# A fitted model's guesses for real and hypothetical materials (not calculations)

Compound  Space group  System  Method  Remark  Result
CuZn2GaS4  I-42m  -  ML-GW (G₀W₀@r2SCAN)  -  predicted band gap 2.29 eV
Ge7Sn with an a-Si0.8Al0.2O1.9 overlayer  -  -  ML-r2SCAN with hybrid band edges  a learned potential made the glass; this method failed a lab check  electron barrier 4.55 eV
1L-arsenene supported on iron(110)  -  -  ML-r2SCAN+rVV10 with HSE06 band edges  this method failed a lab check  electron barrier 0.79 eV
Pu3H9IBr2  Cmme  -  ML-r2SCAN+rVV10  -  predicted band gap 0.17 eV
K4H3Cl  Cmmm  -  ML-r2SCAN+rVV10  -  mean electron mass 0.74 electron masses
gallium(010)/yttrium fluoride (010) (β-YF3 type)  -  -  ML-r2SCAN+rVV10 with HSE06 band edges  -  electron barrier 4.06 eV
orthorhombic sodium potassium magnesium chloride NaKMgCl4  Imma, orthorhombic  -  ML-DFT (r2SCAN)  -  hole mass 3.6 m_e
Ba8Sc3AgIr4O24  Pm-3m  neutral O vacancy, O-rich  ML-DFT (r2SCAN)  -  defect formation energy 2.18 eV
monoclinic bismuth mercury palladium oxide Bi2HgPdO6  P21/c, monoclinic  -  ML-hybrid DFT (HSE06)  -  predicted band gap 1.81 eV
trigonal BaSr2MgSi2O8  P-3m1, trigonal  P_Si defect, in the growth that favours it most  ML-r2SCAN with HSE06 band edges  further charges may be stable  formation energy with Fermi level in mid gap -0.24 eV
cubic Pd3Sn(111)/tetragonal lead titanate (100) interface  -  -  ML-r2SCAN+rVV10 with HSE06 band edges  this method failed a lab check  electron barrier 0.91 eV
double perovskite NiMnIn2O6  -  Fe_Ni defect  ML-r2SCAN+rVV10 with HSE06 band edges  further charges may be stable  transition level above valence band (+1/0) 2.16 eV